{"compound": "(151) TiSnO4 surface", "space_group": "Cmmm", "method": "ML-r2SCAN", "surface energy γ [J/m2]": 1.23}